* C2/c SrAl4O7(100) on P63/mmc CaIn2P2(10-10): ML-r²SCAN+rVV10 with HSE06 band edges valence band step from CaIn2P2 to SrAl4O7 -4.4 eV
* P63mc ZnO(10-10) on Fm-3m K2PtCl6(100): ML-r²SCAN+rVV10 with HSE06 band edges valence band step from K2PtCl6 to ZnO 0.8 eV
* Immm RbO(001) on I-42d ZnGeAs2(100): ML-r²SCAN+rVV10 with HSE06 band edges valence band step from ZnGeAs2 to RbO -0.2 eV
* Fm-3m NaF(100) on Fm-3m MgSe(100): ML-r²SCAN+rVV10 with HSE06 band edges valence band step from MgSe to NaF -5.1 eV